Estimates, from a fitted model

# ML-estimated direct gap [electronvolts]
SnS0.97Se0.03 | 1.3
P6$_{3}$/mmc TiWO$_{4}$ | 0.9
Hg3O2Br2 | 1.8
Na$_{3}$AlAs$_{2}$ | 1.8
MnMg5O8 | 2.4
SnS0.94Se0.06 | 1.3
SbO | 2.2
P$\bar{4}$3m TaAg$_{3}$Se$_{4}$ | 2.6
Ca3Co3As4O16 | 3.7
Zn$_{3}$PN | 1.4
CsCe$_{2}$K$_{3}$Te$_{5}$ | 1.4
Pnma SrHo$_{0.3}$In$_{0.7}$CuSe$_{3}$ | 2.0
SnMn$_{2}$Te$_{4}$ | 0.63
BiAgRu$_{2}$O$_{8}$ | 0.43
Ba2AsTaO6 | 3.7
Sn0.79SeIn0.21 | 1.0
In$_{2}$P$_{2}$H$_{16}$C$_{4}$S$_{7}$N$_{2}$ | 4.0
SrDyCr$_{6}$AgS$_{12}$ | 1.4
CeCoB$_{5}$O$_{10}$ | 3.3
MoPdO4 | 1.8
Sr$_{3}$Ru$_{2}$O$_{9}$ | 0.39
SiDyCNH3Cl3 | 5.4
Ga$_{2}$SiO$_{3}$ | 4.1
Tm2Ag2Se3S | 2.1